Learned estimates of DFT results for possibly hypothetical materials (not calculations).

We ran ML-r2SCAN on Au2NiSc (I-4m2, no. 119) and found that its mean sound speed is 2.28 km/s.
We ran ML-r2SCAN on SrNb7Ge19Pt4W7 (P-3m1, no. 164) and found that its mean sound speed is 3.17 km/s.
When PdAs2O6 (P-31m) is calculated with ML-r2SCAN+U, the mean sound speed is 4.15 km/s.
We ran ML-r2SCAN on La8MnCoBPt (P2/m, no. 10) and found that its mean sound speed is 1.61 km/s.